Estimates for ideal, clean interfaces

formula, functional, remark, work of separation [J/m²]
Pb(001)/ZrN(110) interface, ML-predicted r2SCAN+rVV10, "this method has passed no lab check, and failed one on pairs that react", 1.77
Nb3Au(100) (Pm-3n) grown on Cr3C(011) (Pnma), ML-predicted r2SCAN+rVV10, -, 4.83
TbHg(111) (Pm-3m) grown on V6C5(0001) (P3_112), ML-predicted r2SCAN+rVV10, -, 3.69
Mg(0001)/NaTaO3(120) interface, ML-predicted r2SCAN+rVV10, this method failed a lab check: a work of adhesion's change between two substrates, 0.9
TiSe(10-10) (P6_3/mmc) grown on InSb(110) (F-43m), ML-predicted r2SCAN+rVV10, this method failed a lab check: work of separation, 0.92
NbN(10-10) (P-6m2) grown on Si3N4(10-10) (P6_3/m), ML-predicted r2SCAN+rVV10, this method failed a lab check: work of separation, 2.06
Al2TiO5(010) (Cmcm) grown on K2SnCl6(110) (Fm-3m), ML-predicted r2SCAN+rVV10, -, 0.57
Fm-3m Mg2Si(110) on I4/mcm TlInSe2(110), ML-predicted r2SCAN+rVV10, -, 1.04